Crystal  Symmetry  System  Functional  Remark  Result
C4H7Al3FN2O12As3  P-1, No. 2  -  ML-r²SCAN+rVV10 shifted to the HSE06 gap  -  589 nm absorption coefficient due to k-conserving transitions 0.0 per μm
LiAgScCl5  C2/c  -  ML-r²SCAN+rVV10 shifted to the HSE06 gap  -  Abbe number (νd) 27.8
RaOs2O8  C2/m, No. 12  -  ML-r²SCAN+rVV10  -  E(VB) − E(VB−1) in the spin channel of the valence-band maximum 0.062 eV
RbAs  P21/c  -  ML-r²SCAN+rVV10 and r²SCAN  -  absolute infrared intensity of the most intense band 32.2 km/mol
LaY3Sn2  C2/m, No. 12  -  ML-r2SCAN  -  stiffness coefficient c11 97 GPa
C8H8Cu2N8  P2_1/c, No. 14  silicon incorporated on the nitrogen sublattice (SiN)  ML-r²SCAN+rVV10 with HSE06 band edges  further charges may be stable  (0/−) defect level below the bottom of the conduction band 2.01 eV
ordered Sr0.5Ca0.5Se  P6_3/mmc, No. 194  -  ML-r²SCAN+rVV10  -  volumetric mass density 4.22 g/cc
Pt(001) on Ti2N(110) (anti-rutile structure)  -  -  ML-r²SCAN+rVV10  -  interlayer distance at the interface 1.51 angstrom